These calculated values have been blurred a little, so none is exact

1. zircon-type ZrSiO$_{4}$ (space group I4$_{1}$/amd, no. 141), Co interstitial migration, 1+ charge state, unpaired electrons: 2: approximate hybrid DFT (HSE06) (remark: By the program's test, r2SCAN's top is a crossing of two electronic states, and not a smooth saddle) migration barrier (along [0 0 1]) 0.69 eV
2. Si, Cu interstitial migration, 1+ charge state: approximate DFT (r2SCAN) migration barrier (in all three dimensions) 0.06 eV
3. monoclinic ZrO$_{2}$ (space group P2$_{1}$/c, no. 14), Ar interstitial migration, neutral charge state: approximate hybrid DFT (HSE06) migration barrier (within the (1 0 0) plane) 1.99 eV
4. fluorite-type NiSi$_{2}$ (space group Fm$\bar{3}$m, no. 225), V$_{\mathrm{Si}}$-mediated P$_{\mathrm{Si}}$ diffusion: approximate DFT (r2SCAN) migration barrier (in all three dimensions) 1.07 eV
5. 4H-SiC (space group P6$_{3}$mc, no. 186), V$_{\mathrm{Si}}$-mediated P$_{\mathrm{Si}}$ diffusion, 1+ charge state: approximate DFT (r2SCAN) (remark: The program warned of excitonic_instability at the lowest form or on the highest hop, so an electronic state may not be the lowest; At the highest saddle the closed shell isn't the lowest electronic state; If the spin changes on the way, to 2 unpaired electrons, the barrier in r2SCAN could be as low as 5.53 eV; If the spin changes on the way, to 2 unpaired electrons, the barrier in HSE06 could be as low as 6.24 eV) migration barrier (within the (0 0 1) plane) 5.87 eV
6. aluminum arsenide AlAs, V$_{\mathrm{As}}$-mediated N$_{\mathrm{As}}$ diffusion, 1- charge state: approximate hybrid DFT (HSE06) migration barrier (in all three dimensions) 1.73 eV
7. GeO2 (space group P42/mnm), Fe migration by the interstitial mechanism, rutile, charge +3, unpaired electrons: 1: approximate DFT (r2SCAN) (remark: By the program's test, r2SCAN's top is a crossing of two electronic states, and not a smooth saddle; If the spin changes on the way, to 3 unpaired electrons, the barrier in r2SCAN in the smaller cell could be as low as 1.03 eV; If the spin changes on the way, to 5 unpaired electrons, the barrier in r2SCAN could be as low as 0.42 eV; In HSE06 the form with 5 unpaired electrons is 0.19 eV lower, and its own barrier is 0.32 eV) migration barrier (along [0 0 1]) 1.57 eV
8. aluminum nitride AlN, In interstitial migration, 3+ charge state: approximate DFT (r2SCAN) (remark: r2SCAN's barrier changed by +0.38 eV from the smaller supercell to the larger, so it may not be converged in the cell's size; In r2SCAN a form with the displaced host atom further from the guest, or the host further rearranged, lies up to 0.3 eV below the lowest compact form) migration barrier (within the (0 0 1) plane) 2.12 eV
9. Ti (space group P63/mmc), Al migration by the vacancy mechanism, hcp, on Ti's site, paired with a vacancy of Ti: approximate DFT (r2SCAN) migration barrier (within the (0 0 1) plane) 1.04 eV
10. Pt, V$_{\mathrm{Pt}}$-mediated Nb$_{\mathrm{Pt}}$ diffusion: approximate DFT (r2SCAN) (remark: The lowest form has the vacancy as far from the guest as the definition allows, so they may repel, and be kept together only by the definition) migration barrier (in all three dimensions) 2.19 eV
11. gallium arsenide GaAs, N interstitial migration, neutral charge state, unpaired electrons: 1: approximate DFT (r2SCAN) migration barrier (in all three dimensions) 1.79 eV
12. bulk 2H-WSe$_{2}$ (space group P6$_{3}$/mmc, no. 194), P interstitial migration, neutral charge state, unpaired electrons: 1: approximate DFT (r2SCAN) migration barrier (within the (0 0 1) plane) 2.64 eV
13. hcp Co (space group P6$_{3}$/mmc, no. 194), V$_{\mathrm{Co}}$-mediated Mn$_{\mathrm{Co}}$ diffusion: approximate DFT (r2SCAN) migration barrier (in all three dimensions) 0.3 eV
14. rutile TiO$_{2}$ (space group P4$_{2}$/mnm, no. 136), V$_{\mathrm{O}}$-mediated Cl$_{\mathrm{O}}$ diffusion, 3+ charge state: approximate DFT (r2SCAN) migration barrier (in all three dimensions) 1.97 eV
15. rhombohedral YOF (space group R$\bar{3}$m, no. 166), V$_{\mathrm{Y}}$-mediated Be$_{\mathrm{Y}}$ diffusion, 4- charge state: approximate DFT (r2SCAN) (remark: The guest and the vacancy have formal charges of one sign, so they may repel, and be kept together only by the definition; The lowest form's or the saddle's largest moves, in the smaller cell and then in HSE06, add up to over 0.8 Å, so HSE06's value is less sure) migration barrier (within the (0 0 1) plane) 2.34 eV
16. monoclinic HfO$_{2}$ (space group P2$_{1}$/c, no. 14), V$_{\mathrm{O}}$-mediated N$_{\mathrm{O}}$ diffusion, 1- charge state: approximate DFT (r2SCAN) migration barrier (along [0 1 0]) 2.87 eV
17. rhombohedral LiTaO$_{3}$ (space group R3c, no. 161), Al interstitial migration, 3+ charge state: approximate DFT (r2SCAN) migration barrier (within the (0 0 1) plane) 2.62 eV
18. bixbyite Y$_{2}$O$_{3}$ (space group Ia$\bar{3}$, no. 206), V$_{\mathrm{O}}$-mediated S$_{\mathrm{O}}$ diffusion, 2+ charge state: approximate DFT (r2SCAN) migration barrier (in all three dimensions) 3.01 eV
19. Ni, N interstitial migration: approximate DFT (r2SCAN) migration barrier (in all three dimensions) 1.2 eV